# ML estimates

hexagonal SrLaZnCu2Rh2 [No. 186]; ML-DFT-r2SCAN; plasma frequency 3.36 eV
orthorhombic CaCuSi [No. 62]; ML-DFT-r2SCAN; plasma frequency 3.66 eV